{"formula": "WLi6N4", "sg": "Pm, No. 6", "case": "W vacancy (V_W)", "xc": "ML-r²SCAN with HSE06 band edges", "remark": "further charges may be stable", "transition level above valence band (+1/0) [eV]": 2.42}
{"formula": "NbTlMo6As2Rh2O28", "sg": "P-1, No. 2", "xc": "ML-r²SCAN+U", "hole mass [m_e]": 6.8}